Estimates for ideal, clean interfaces

{"formula": "potassium bromide (100) deposited on magnesium oxide (100)", "xc": "ML-r2SCAN+rVV10", "work of separation [J/m²]": 0.3}
{"formula": "platinum(111) deposited on lanthanum oxysulfide (0001)", "xc": "ML-r2SCAN+rVV10", "remark": "this method failed a lab check: work of separation", "work of separation [J/m²]": 1.4}
{"formula": "P21/c Mg3P2O8(011) on P63mc AlN(11-20)", "xc": "ML-r2SCAN+rVV10", "work of separation [J/m²]": 1}
{"formula": "palladium diarsenide (111) deposited on aluminum phosphate (0001)", "xc": "ML-r2SCAN+rVV10", "remark": "this method failed a lab check: work of separation", "work of separation [J/m²]": 1.1}
{"formula": "lanthanum fluoride selenide (0001) deposited on CaAgAs(10-10)", "xc": "ML-r2SCAN+rVV10", "work of separation [J/m²]": 1.8}
{"formula": "tin disulfide (0001) deposited on indium antimonide (110)", "xc": "ML-r2SCAN+rVV10", "work of separation [J/m²]": 0.2}
{"formula": "lutetium monosulfide (100) deposited on LaGa2(10-12)", "xc": "ML-r2SCAN+rVV10", "work of separation [J/m²]": 1.3}
{"formula": "MnIr(112) deposited on ruthenium monosilicide (110)", "xc": "ML-r2SCAN+rVV10", "remark": "this method failed a lab check: work of separation", "work of separation [J/m²]": 4.2}
{"formula": "Ti(0001) on Al-ended V2AlC(0001) (211 MAX structure)", "xc": "ML-r2SCAN+rVV10", "remark": "this method has passed no lab check, and failed one on pairs that react", "work of separation [J/m²]": 4.2}
{"formula": "R-3m RbLaO2(10-14) on Fm-3m SrF2(110)", "xc": "ML-r2SCAN+rVV10", "work of separation [J/m²]": 0.9}
{"formula": "Bi2In4S9(001) deposited on BiAlO3(11-20)", "xc": "ML-r2SCAN+rVV10", "work of separation [J/m²]": 1}
{"formula": "hexagonal molybdenum disulfide (0001) deposited on lead iodide (0001)", "xc": "ML-r2SCAN+rVV10", "work of separation [J/m²]": 0.2}
{"formula": "titanium disilicide (001) (Fddd) deposited on lanthanum oxytelluride (103)", "xc": "ML-r2SCAN+rVV10", "remark": "this method failed a lab check: work of separation", "work of separation [J/m²]": 1.3}
{"formula": "Im-3m Li(100) on Fm-3m Cs2PtCl6(110)", "xc": "ML-r2SCAN+rVV10", "remark": "this method failed a lab check: work of separation", "work of separation [J/m²]": 1.4}
{"formula": "I4/mcm Pt3Ge(101) on Pnma SnSe(100)", "xc": "ML-r2SCAN+rVV10", "remark": "this method failed a lab check: work of separation", "work of separation [J/m²]": 1.2}
{"formula": "YZn(110) deposited on scandium(III) sulfide (001)", "xc": "ML-r2SCAN+rVV10", "remark": "this method failed a lab check: work of separation", "work of separation [J/m²]": 1.9}
{"formula": "copper(110) deposited on yttrium fluoride (010)", "xc": "ML-r2SCAN+rVV10", "remark": "this method failed a lab check: work of separation", "work of separation [J/m²]": 0.5}
{"formula": "P63/mmc La(0001) on Pnma IrGe(101)", "xc": "ML-r2SCAN+rVV10", "work of separation [J/m²]": 3.4}
{"formula": "LuPd(100) deposited on cadmium metaarsenate (10-10)", "xc": "ML-r2SCAN+rVV10", "remark": "this method failed a lab check: work of separation", "work of separation [J/m²]": 5.6}
{"formula": "nickel carbide (01-12) deposited on nickel(111)", "xc": "ML-r2SCAN+rVV10", "work of separation [J/m²]": 3.9}
{"formula": "niobium monoxide (110) deposited on scandium(III) sulfide (001)", "xc": "ML-r2SCAN+rVV10", "remark": "this method failed a lab check: work of separation", "work of separation [J/m²]": 1.6}
{"formula": "Ir(111) on LaInO3(001) (orthorhombic perovskite structure)", "xc": "ML-r2SCAN+rVV10", "remark": "this method failed a lab check: a work of adhesion's change between two substrates", "work of separation [J/m²]": 1.9}
{"formula": "LiAlGe(110) deposited on cubic carbon(100)", "xc": "ML-r2SCAN+rVV10", "work of separation [J/m²]": 3.4}
{"formula": "ε-GaSe(0001) deposited on CaPtO3(010)", "xc": "ML-r2SCAN+rVV10", "work of separation [J/m²]": 0.7}
{"formula": "R3m InSe(0001) on P42/mmc PtS(101)", "xc": "ML-r2SCAN+rVV10", "work of separation [J/m²]": 0.3}
{"formula": "Fm-3m Rh(111) on Pm-3m LaPb3(111)", "xc": "ML-r2SCAN+rVV10", "work of separation [J/m²]": 3}
{"formula": "CuZn(110)/α-MoB-type tungsten monoboride (112)", "xc": "ML-r2SCAN+rVV10", "remark": "this method has passed no lab check, and failed one on pairs that react", "work of separation [J/m²]": 3.2}
{"formula": "scandium trialuminide (100) deposited on terbium(10-10)", "xc": "ML-r2SCAN+rVV10", "work of separation [J/m²]": 2.6}
{"formula": "platinum manganese (101) deposited on hafnium(0001)", "xc": "ML-r2SCAN+rVV10", "work of separation [J/m²]": 4.3}
{"formula": "palladium monogermanide (111) deposited on SmRh(110)", "xc": "ML-r2SCAN+rVV10", "work of separation [J/m²]": 2.6}
{"formula": "tantalum digermanide (10-11) deposited on gold(100)", "xc": "ML-r2SCAN+rVV10", "work of separation [J/m²]": 2.5}
{"formula": "tungsten carbide (10-10) deposited on Ta4AlC3(0001)", "xc": "ML-r2SCAN+rVV10", "work of separation [J/m²]": 5.9}